Zn$_{0.5625}$Mg$_{0.4375}$Te/Hg$_{0.5}$Zn$_{0.5}$Te heterojunction on a (001) GaSb substrate
functional: ML-HSE06 + SOC
remark: this method failed a lab check
hole barrier from the first layer into the second: -0.62 eV

In0.1875Al0.8125As0.3125Sb0.6875/Al0.5Ga0.5As0.5625Sb0.4375 on In0.75Ga0.25As(001)
functional: ML-HSE06 + SOC
remark: this method failed a lab check
hole barrier from the first layer into the second: 0.05 eV